Ti2Rh3Ba3 [Pmmm] / ML-r2SCAN meta-GGA / ρλ product along the best axis: 21.0 ×10⁻¹⁶ Ω m²
CaPdSb₂ [I4̄2m, #121] / ML-r2SCAN meta-GGA / ε″ (interband, 5 eV): 6.62
Dy₉V₂In₃Mo₇Rh₉ [P1, #1] / ML-r2SCAN meta-GGA / mass density: 10.3 g/cm3
Ta2Ni9Sn [P4/mmm] / ML-r2SCAN meta-GGA / N(EF): 0.521 per eV per atom